ML estimates for known or invented materials.

We ran ML-r2SCAN+rVV10 on a-GeAsSbTe (atomic ratio Ge:As:Sb:Te = 14:27:8:51) (remark: a learned potential made the glass) and found that its average coordination number Z is 2.7. When amorphous Pb11Sn6Se51Te32 is calculated with ML-r2SCAN+rVV10 (remark: a learned potential made the glass), the average coordination number Z is 2.7. We ran ML-r2SCAN on CoFeSrNb amorphous alloy (atomic ratio Co:Fe:Sr:Nb = 42:25:23:10) (remark: a learned potential made the glass) and found that its average coordination number Z is 11.3. We ran ML-r2SCAN+rVV10 on a-SiN<sub>0.299</sub> (2.149 g/cc) (remark: a learned potential made the glass; the potential biases the coordination) and found that its average coordination number Z is 3.7. When a-AgGeTeS (atomic ratio Ag:Ge:Te:S = 7:26:21:46) is calculated with ML-r2SCAN+rVV10 (remark: a learned potential made the glass), the average coordination number Z is 2.8. We ran ML-r2SCAN+rVV10 on amorphous P43Co49N8 at 2.650 g/cm³ (remark: a learned potential made the glass; the potential biases the coordination) and found that its average coordination number Z is 5.8. We ran ML-r2SCAN+rVV10 on a-AsSbTe (atomic ratio As:Sb:Te = 51:11:38) (remark: a learned potential made the glass) and found that its average coordination number Z is 2.7. When a-GeSbS (atomic ratio Ge:Sb:S = 4:51:45) is calculated with ML-r2SCAN+rVV10 (remark: a learned potential made the glass), the average coordination number Z is 2.7.